Machine-learning estimates for known or invented materials (not first-principles results).

Within ML-r2SCAN+rVV10 with HSE06 band edges, cubic PbTe(100) deposited on rhombohedral Bi$_2$GeTe$_4$(0001) is found to have a valence band offset of the film with respect to the substrate of 0.41 eV.

Within ML-r2SCAN+rVV10 with HSE06 band edges, orthorhombic SrHfO$_3$(001) deposited on orthorhombic InPO$_4$(112), coincidence cell 2 is found to have a valence band offset of the film with respect to the substrate of 0.52 eV.

cubic CdF$_2$(110) deposited on cubic SrTiO$_3$(100) was studied in ML-r2SCAN+rVV10 with HSE06 band edges, where its valence band offset of the film with respect to the substrate equals -2.45 eV.

Within ML-r2SCAN+rVV10 with HSE06 band edges, tetragonal Cu$_2$HgGeS$_4$(001) deposited on tetragonal Zn$_3$P$_2$(001) is found to have a valence band offset of the film with respect to the substrate of -0.97 eV.

Within ML-r2SCAN+rVV10 with HSE06 band edges, rhombohedral RbLuS$_2$(0001) deposited on tetragonal Na$_2$HgO$_2$(001) is found to have a valence band offset of the film with respect to the substrate of 1.99 eV.

tetragonal LaOCl(001) deposited on hexagonal MgTe(10$\bar{1}$0) was studied in ML-r2SCAN+rVV10 with HSE06 band edges, where its valence band offset of the film with respect to the substrate equals -2.41 eV.

trigonal SiO$_2$(01$\bar{1}$1) deposited on orthorhombic GeAsSe(001) was studied in ML-r2SCAN+rVV10 with HSE06 band edges, where its valence band offset of the film with respect to the substrate equals -2.71 eV.

cubic Gd$_2$Sn$_2$O$_7$(110) deposited on cubic NaF(100) was studied in ML-r2SCAN+rVV10 with HSE06 band edges (remark: 4f levels left out), where its valence band offset of the film with respect to the substrate equals 2.19 eV.